Estimates for ideal, clean interfaces

Within estimated r²SCAN+rVV10, hexagonal Zr(0001) covered by cubic ZrRh₃(111) is found to have a work of separation of 4.91 J/m².
Within estimated r²SCAN+rVV10, oP₁₀-CrB₄(101) covered by tetragonal W₂B(101) is found to have a work of separation of 4.55 J/m².
rhombohedral AlF₃(10-14) covered by β-Mn-type Mo₃Al₂C(110) was studied in estimated r²SCAN+rVV10 (remark: this method failed a lab check: work of separation), where its work of separation equals 1.07 J/m².
cubic HfPdSn(100) covered by fcc Au(100) was studied in estimated r²SCAN+rVV10 (remark: this method failed a lab check: work of separation), where its work of separation equals 2.86 J/m².
Within estimated r²SCAN+rVV10, P63/mmc Hf(10-11) on Im-3m V(110) is found to have a work of separation of 4.16 J/m².
AlB2-type ThNi₂(0001) covered by tetragonal Mo₅Si₃(100) was studied in estimated r²SCAN+rVV10, where its work of separation equals 4.53 J/m².
I4/mcm Ni2B(110) on P63/mmc Tb(10-11) was studied in estimated r²SCAN+rVV10, where its work of separation equals 4.15 J/m².
Within estimated r²SCAN+rVV10, SiO₂(110) [I-42d] covered by cubic MgTe₂(100) is found to have a work of separation of 1.33 J/m².
hexagonal Nb₂GaC(0001) covered by orthorhombic ScSi(010) was studied in estimated r²SCAN+rVV10, where its work of separation equals 3.12 J/m².
R3m Sb2TeSe2(0001) on I41/amd LuVO4(100) was studied in estimated r²SCAN+rVV10, where its work of separation equals 0.32 J/m².
Within estimated r²SCAN+rVV10, Pca21 ZrO2(100) on Fd-3m Lu2Ti2O7(100) is found to have a work of separation of 1.73 J/m².
tetragonal Zr₃GeO₈(103) covered by hexagonal Zn(0001) was studied in estimated r²SCAN+rVV10 (remark: this method failed a lab check: work of separation), where its work of separation equals 1.2 J/m².
orthorhombic BaSiO₃(001) covered by cubic SrPd₂(111) was studied in estimated r²SCAN+rVV10 (remark: this method failed a lab check: work of separation), where its work of separation equals 0.87 J/m².
Within estimated r²SCAN+rVV10, Mn5Si3-type Y₅Si₃(10-10) covered by TaN(11-20) [P-62m] is found to have a work of separation of 3.11 J/m².
Within estimated r²SCAN+rVV10, tetragonal ZrO₂(001) covered by tetragonal Y₂BiO₂(103) (remark: this method failed a lab check: work of separation) is found to have a work of separation of 1.51 J/m².
Within estimated r²SCAN+rVV10, cubic Ir(111) covered by cubic LaSn₃(110) is found to have a work of separation of 2.99 J/m².
Within estimated r²SCAN+rVV10, P63/mmc Pr(0001) on P-3m1 TiSe2(0001) is found to have a work of separation of 2.51 J/m².
rhombohedral Bi₂Se₃(0001) covered by tetragonal BaSe₃(100) was studied in estimated r²SCAN+rVV10, where its work of separation equals 0.3 J/m².
orthorhombic GeS(100) covered by rock-salt InTe(100) was studied in estimated r²SCAN+rVV10 (remark: this method failed a lab check: work of separation), where its work of separation equals 0.42 J/m².
Within estimated r²SCAN+rVV10, tetragonal CdGeAs₂(110) covered by hexagonal Ru(10-10) (remark: this method failed a lab check: work of separation) is found to have a work of separation of 3.09 J/m².
Within estimated r²SCAN+rVV10, tetragonal AgLaOS(001) covered by tetragonal TaMoN(001) (remark: this method failed a lab check: work of separation) is found to have a work of separation of 1.16 J/m².
Within estimated r²SCAN+rVV10, L12 CuAu₃(100) covered by orthorhombic NiGe(011) is found to have a work of separation of 2.49 J/m².
P42/mnm MgH2(100) on P63/mmc BN(0001) was studied in estimated r²SCAN+rVV10, where its work of separation equals 0.2 J/m².
Within estimated r²SCAN+rVV10, tetragonal MgH₂(110) covered by rutile RuO₂(100) (remark: this method failed a lab check: work of separation) is found to have a work of separation of 2.27 J/m².
Within estimated r²SCAN+rVV10, trigonal HfTe₂(0001) covered by tetragonal Nb₄O₅(101) is found to have a work of separation of 1.09 J/m².
Within estimated r²SCAN+rVV10, pyrochlore Gd₂Sn₂O₇(110) covered by fcc Ag(110) (remark: this method failed a lab check: work of separation) is found to have a work of separation of 0.74 J/m².
Within estimated r²SCAN+rVV10, rhombohedral MoS₂(0001) covered by trigonal MgBr₂(0001) is found to have a work of separation of 0.25 J/m².
Within estimated r²SCAN+rVV10, tetragonal ZnF₂(101) covered by trigonal AlPO₄(10-10) is found to have a work of separation of 1.1 J/m².
tetragonal SnO₂(100) covered by cubic Xe(100) was studied in estimated r²SCAN+rVV10, where its work of separation equals 0.17 J/m².
P63/mcm Ta5N6(0001) on Pm-3m LaB6(111) was studied in estimated r²SCAN+rVV10, where its work of separation equals 2.16 J/m².
Within estimated r²SCAN+rVV10, cuprite Cu₂O(111) covered by cubic LaPd₃(111) (remark: this method failed a lab check: work of separation) is found to have a work of separation of 2.45 J/m².
Within estimated r²SCAN+rVV10, Ba(110) on GeO2(110) (rutile structure) (remark: this method failed a lab check: a work of adhesion's change between two substrates) is found to have a work of separation of 2.08 J/m².